| Compound | Space group | System | Method | Remark | E$_{vac}$ − E$_{VBM}$ [eV] |
|---|---|---|---|---|---|
| SrTi$_3$V$_3$O$_{13}$(0001) surface | P31m | from the bulk band edges | ML-HSE06 | - | 4.61 |
| Nd$_2$O$_2$(SO$_4$) | Cmc2$_1$ | (100) face, from the bulk band edges | ML-HSE06 | 4f levels left out | 6.52 |